Compound	Space group	Case	Method	Remark	Result
InAs/In0.625Ga0.375As0.4375Sb0.5625 on GaSb(001)	-	-	ML-HSE06 with spin–orbit coupling	this method failed a lab check	electron barrier from the first layer into the second 0.4 eV
Co4Zn3Mg3Sb8	Pm, monoclinic	-	ML-r²SCAN+rVV10	-	estimated band gap 0.0 eV
Ta4CuNa3O12	R3, rhombohedral	(10-10) surface plane	ML-r2SCAN	-	surface energy 1.2 J/m2
In5S6	C2/m	S migration by the interstitial mechanism, path: the easiest	ML-r²SCAN+rVV10 on a learned potential's paths	-	migration barrier 0.9 eV
non-crystalline Fe32Co28Al25Zr15	-	-	ML-r2SCAN	a learned potential made the glass	density 6.6 g/cm³
ScRb3Sb2O6	P-3m1, trigonal	-	ML-r2SCAN	-	hole mass 1.2 m_e
Rb2LiNbS4	P-1	-	ML-r2SCAN	-	formation energy -1.4 eV/atom
As2Se3	P21/c, monoclinic	Br atom occupying a Se lattice site (Br_{Se})	an ML model of the study of a defect (r²SCAN+rVV10, against HSE06's band edges)	further charges may be stable	defect's formation energy in mid-gap, under the growth that favours it 1.2 eV